These calculated values have been blurred a little, so none is exact

approximate HSE predicts that the Al-Sc pair (Al_Zr–Sc_Hf) in hafnium zirconate (HfZrO4) (space group No. 7) (ordered alloy) (remark: the host may rearrange around Al_Zr–Sc_Hf(0); Al_Zr–Sc_Hf can rearrange into a lower defect) has a binding energy Eb for Al_Zr^0 + Sc_Hf^0 → (Al_Zr-Sc_Hf)^0 (isolated defects minus complex) of 0.98 eV. approximate HSE gives the Ge–vacancy pair (Ge_C–V_C) in carbon (C) (space group No. 227) a binding energy Eb for neutral defects (isolated defects minus complex) of 6.08 eV. approximate HSE gives the Li-vacancy pair (Li_Zn–V_Ga) in indium gallium zinc oxide (InGaZnO4) (space group No. 10) (ordered alloy) (remark: Li_Zn–v_Ga(-3) can rearrange into a lower defect; Li_Zn–v_Ga can rearrange into a lower defect; v_Ga(-2) can rearrange into a lower defect; v_Ga can rearrange into a lower defect) a binding energy Eb for Li_Zn^- + V_Ga^2- → (Li_Zn-V_Ga)^3- (isolated defects minus complex) of 0.1 eV. approximate HSE predicts that the F-La pair (F_O–La_Hf) in monoclinic hafnium dioxide has a binding energy Eb for F_O^+ + La_Hf^0 → (F_O-La_Hf)^+ (isolated defects minus complex) of 0.19 eV. approximate HSE predicts that the Se-H pair (Se_S–H_i) in 2H-molybdenum(IV) sulfide (space group No. 194) has a binding energy Eb for neutral defects (isolated defects minus complex) of 0.07 eV. approximate HSE gives the N-H pair (N_O–H_i) in tetragonal rutile tin(IV) oxide a binding energy Eb for N_O^+ + H_i^+ → (N_O-H_i)^2+ (isolated defects minus complex) of 0.03 eV. approximate HSE gives the H-O pair (H_i–O_i) in α-quartz silicon(IV) oxide a binding energy Eb for H_i^+ + O_i^0 → (H_i-O_i)^+ (isolated defects minus complex) of -0.07 eV. approximate HSE predicts that the Si-Si pair (Si_Sc–Si_Sc) in cubic scandium(III) oxide (space group No. 206) (remark: the host may rearrange around Si_Sc–Si_Sc(+4)) has a binding energy Eb for Si_Sc^+ + Si_Sc^+ + 2 h⁺ → (Si_Sc-Si_Sc)^4+ (isolated defects minus complex) of 1.2 eV. approximate HSE predicts that the P-O pair (P_Si–O_i) in β-trisilicon tetranitride (remark: the host may rearrange around P_Si–O_i(-3); the host may rearrange around O_i(-2)) has a binding energy Eb for P_Si^- + O_i^2- → (P_Si-O_i)^3- (isolated defects minus complex) of 0.16 eV. approximate HSE gives the C-Zn pair (C_Si–Zn_Si) in c-elemental silicon a binding energy Eb for EF at the CBM (isolated defects minus complex) of 0.76 eV. approximate HSE gives C on B's site next to interstitial H in h-BN (space group P63/mmc) a binding energy Eb for C_B^+ + H_i^- → (C_B-H_i)^0 (isolated defects minus complex) of 2.39 eV. approximate HSE predicts that the F-N pair (F_O–N_O) in rutile germanium oxide has a binding energy Eb for F_O^+ + N_O^- → (F_O-N_O)^0 (isolated defects minus complex) of 0.48 eV. approximate HSE predicts that the S-H pair (S_As–H_i) in CuAu-I ordered GaInAs2 (ordered alloy) has a binding energy Eb for S_As^+ + H_i^+ → (S_As-H_i)^2+ (isolated defects minus complex) of -0.61 eV. approximate HSE predicts that As on Si's site next to Ga on Si's site in zinc-blende SiGe (space group F-43m) (an ordered alloy) (remark: As_Si–Ga_Si(0) can rearrange into a lower defect) has a binding energy Eb for EF at the CBM (isolated defects minus complex) of 0.27 eV. approximate HSE predicts that the Zn-Zr pair (Zn_Al–Zr_Al) in α-aluminium oxide (remark: Zn_Al–Zr_Al(-3) has rearranged away from the named sites; some electrons of Zn_Al–Zr_Al(-3) may be the host's own) has a binding energy Eb for EF at the CBM (isolated defects minus complex) of 0.17 eV. approximate HSE predicts that the Mg-Zn pair (Mg_In–Zn_In) in cubic indium monophosphide (space group No. 216) has a binding energy Eb for neutral defects (isolated defects minus complex) of 0.34 eV. approximate HSE gives the P-vacancy pair (P_Si–V_C) in 4H-carborundum a binding energy Eb for EF at the CBM (isolated defects minus complex) of 2.08 eV. approximate HSE predicts that the Al-O pair (Al_La–O_i) in hexagonal lanthanum(III) oxide (space group No. 164) has a binding energy Eb for EF at midgap (isolated defects minus complex) of 0.5 eV. approximate HSE predicts that the B-N pair (B_Si–N_O) in hafnon (hafnium(IV) silicate) (remark: B_Si–N_O(+1) has rearranged away from the named sites) has a binding energy Eb for B_Si^0 + N_O^+ → (B_Si-N_O)^+ (isolated defects minus complex) of 3.51 eV. approximate HSE predicts that the Ga-vacancy pair (Ga_Zn–V_Zn) in wurtzite zinc monoxide (space group No. 186) has a binding energy Eb for neutral defects (isolated defects minus complex) of 2.54 eV. approximate HSE gives N on Te's site next to interstitial H in ZnTe (space group F-43m) a binding energy Eb for N_Te^- + H_i^+ → (N_Te-H_i)^0 (isolated defects minus complex) of 1.77 eV. approximate HSE predicts that the In-Li pair (In_Ga–Li_Ga) in wurtzite gallium mononitride has a binding energy Eb for In_Ga^0 + Li_Ga^- → (In_Ga-Li_Ga)^- (isolated defects minus complex) of -0.08 eV. approximate HSE gives the P-vacancy pair (P_Se–V_W) in 2H-tungsten(IV) selenide (remark: P_Se–v_W(0) can rearrange into a lower defect; P_Se–v_W can rearrange into a lower defect) a binding energy Eb for neutral defects (isolated defects minus complex) of 0.38 eV. approximate HSE gives a magnesium–oxygen divacancy (V_Mg–V_O) in magnesium monoxide (MgO) (space group No. 225) a binding energy Eb for V_Mg^2- + V_O^2+ → (V_Mg-V_O)^0 (isolated defects minus complex) of 2.66 eV.